- CsGeIO₆ in #149, at T = 300 K: ML-DFT (r2SCAN) four phonon percent of heat carrying phonons scattering 10.0
- Sn₃SrBa₃O₁₀ in #8, at T = 300 K: ML-DFT (r2SCAN) four phonon percent of heat carrying phonons scattering 15.8
- ZrZn₆O₈ in #225, at T = 300 K: ML-DFT (r2SCAN) four phonon percent of heat carrying phonons scattering 14.3
- CrLuO₄ in #33, at T = 300 K: ML-r2SCAN+U four phonon percent of heat carrying phonons scattering 4.73
- AsSe in P63mc, at 300 K: ML-r2SCAN+rVV10 four phonon percent of heat carrying phonons scattering 13.0
- AuAgCuCaO₄ in #164, at T = 300 K: ML-DFT (r2SCAN) four phonon percent of heat carrying phonons scattering 12.9
- Sc₄N₂S₃ in #12, at T = 300 K: ML-DFT (r2SCAN) four phonon percent of heat carrying phonons scattering 6.6
- Li4Te4S7O7 in P-1, at 300 K: ML-DFT (r2SCAN) four phonon percent of heat carrying phonons scattering 17.2
- TiCaO₃ in #121, at T = 300 K: ML-DFT (r2SCAN) four phonon percent of heat carrying phonons scattering 15.1
- Cd3BeS4 in P-43m, at 300 K: ML-DFT (r2SCAN) four phonon percent of heat carrying phonons scattering 16.3
- Ba4CaMn2WO12 in R3m, at 300 K: ML-r2SCAN+U four phonon percent of heat carrying phonons scattering 19.8
- NaSbF₆ in #148, at T = 300 K: ML-DFT (r2SCAN) four phonon percent of heat carrying phonons scattering 37.3
- AlCaNa₃Si₂O₈ in #18, at T = 300 K: ML-DFT (r2SCAN) four phonon percent of heat carrying phonons scattering 14.8
- Pt₂Nb₂Ba₄O₁₁ in #111, at T = 300 K: ML-DFT (r2SCAN) four phonon percent of heat carrying phonons scattering 7.5
- CoAuO₂ in #166, at T = 300 K: ML-DFT (r2SCAN) four phonon percent of heat carrying phonons scattering 10.2
- Zn₂MgTeS₆ in #15, at T = 300 K: ML-DFT (r2SCAN) four phonon percent of heat carrying phonons scattering 8.3